{"compound": "OsTe2", "space_group": "Pnnm", "system": "P on Te's site, in the growth that favours it most", "method": "ML-r2SCAN with HSE06 band edges", "remark": "further charges may be stable", "midgap formation energy [eV]": 0.90}
{"compound": "Sb2AsS2", "space_group": "C2/m", "system": "arsenic monovacancy (VAs), in the growth that favours it most", "method": "ML-r2SCAN+rVV10 with HSE06 band edges", "remark": "further charges may be stable", "midgap formation energy [eV]": 1.25}
{"compound": "SrHf4(AsO4)6", "space_group": "C2/m", "system": "chlorine on the oxygen site (ClO), in the growth that favours it most", "method": "ML-r2SCAN with HSE06 band edges", "remark": "further charges may be stable", "midgap formation energy [eV]": 1.50}
{"compound": "schafarzikite-type ZnSb2O4", "system": "chlorine interstitial defect (Cl_{i}), in the growth that favours it most", "method": "ML-r2SCAN with HSE06 band edges", "remark": "further charges may be stable", "midgap formation energy [eV]": 2.44}
{"compound": "LiAlSn", "space_group": "F-43m", "system": "antisite lithium on the aluminum sublattice (LiAl), in the growth that favours it most", "method": "ML-r2SCAN with HSE06 band edges", "remark": "further charges may be stable", "midgap formation energy [eV]": 0.47}
{"compound": "BaCdSiTe4", "space_group": "P4/nbm", "system": "Si vacancy, in the growth that favours it most", "method": "ML-r2SCAN+rVV10 with HSE06 band edges", "remark": "further charges may be stable", "midgap formation energy [eV]": 1.89}
{"compound": "MgHg2S3", "space_group": "Imm2", "system": "hydrogen interstitial defect (H_{i})", "method": "an ML model of the study of a defect (r2SCAN+rVV10, against HSE06's band edges)", "remark": "further charges may be stable", "ΔE_f of the defect at midgap under optimal growth conditions for its formation [eV]": 0.71}
{"compound": "HgCl2", "space_group": "Ibam", "system": "hydrogen interstitial defect (H_{i}), in the growth that favours it most", "method": "ML-r2SCAN+rVV10 with HSE06 band edges", "remark": "further charges may be stable", "midgap formation energy [eV]": 0.77}